Learned estimates of DFT results for possibly hypothetical materials:

With ML-DFT-HSE06, we obtain for amorphous AsSe (atomic ratio As:Se = 76:24) (remark: a learned potential made the glass) an estimated bandgap without tail states of 1.79 eV.
Calculations on a (02-21)-oriented AsP3 surface (space group R3m, No. 160) with ML-RPBE yield a ΔE_CO* (RPBE) of -0.10 eV.
With ML-DFT-HSE06, we obtain for N substituting for C in ScAl3C3 (space group P63/mmc, No. 194) (remark: further charges may be stable) a (0/+1) defect level above the top of the valence band of 0.73 eV.
With ML-DFT-r2SCAN, we obtain for CaB2S3O13 (space group P21/m, No. 11) an ion-clamped dielectric constant of 2.47.
With ML-DFT-HSE06, we obtain for the (10-1) surface of CsBi(CO3)2 (space group C2/c) (from the bulk band edges) an IP of 7.13 eV.
With ML-DFT-r2SCAN, we obtain for La2Pt9Si (space group Cmmm, No. 65) a plasma frequency ω_p of 3.70 eV.
With ML-DFT-r2SCAN, we obtain for CsBa2PuO5 (space group Immm) an electron band mass of 17.5 m0.
With ML-DFT-r2SCAN, we obtain for CoIr3 (space group Cmmm, No. 65) an E_form of 0.03 eV per atom.
With an ML model of a dielectric-dependent hybrid+SOC, we obtain for a β-(Al0.125Ga0.875)2O3/β-Ga2O3 heterostructure grown on β-Al0.5Ga1.5O3(−201) (remark: this method failed a lab check) a valence band offset (β-Al0.25Ga1.75O3 relative to β-Ga2O3) of -0.03 eV.
Calculations on the (331) surface of MnCoSb (space group Fm-3m) with ML-DFT-r2SCAN yield a WF of 4.29 eV.
With ML-r2SCAN+rVV10, we obtain for Al4In3Ga8Sb15 (space group R3m, No. 160) a m_h* of 0.33 m0.
Calculations on a (01-1)-oriented Ba3Ga3N5 surface (space group P-1, No. 2) with ML-DFT-r2SCAN yield an IP of 2.17 eV.
Calculations on Ni13Ag3Pt3Rh (space group P-3m1, No. 164) with ML-DFT-r2SCAN yield an estimated E_gap of 0.00 eV.
Calculations on the tetragonal InGaP2 (100) [zincblende (110)]/hexagonal MoS2 (0001) heterojunction with ML-r2SCAN+rVV10 with HSE06 band edges yield a valence band offset (InGaP2 relative to MoS2) of 0.23 eV.
Calculations on an Al0.9375Ga0.0625As0.5625P0.4375/AlAs heterostructure grown on GaAs(001) with ML-HSE06+SOC (remark: this method failed a lab check) yield a conduction band offset (AlAs relative to Al0.9375Ga0.0625As0.5625P0.4375) of 0.17 eV.
Calculations on a (301)-oriented Rh2VSn surface (space group I4/mmm, No. 139) with ML-DFT-r2SCAN yield a surface formation energy of 1.74 J m-2.